Estimates from a network trained on simulations for real and hypothetical materials

When Zn on P's site in KZnGaP2 in I-4m2 is calculated with ML-hybrid DFT (HSE06) (remark: further charges may be stable), the donor level (0/+1) above Ev is 0.7 eV. We ran ML-r2SCAN+rVV10 with HSE06 band edges on a S self-interstitial in sodium vanadium tungsten sulfide Na5VWS8 in P-4, tetragonal (remark: further charges may be stable) and found that its donor level (0/+1) above Ev is 0.5 eV.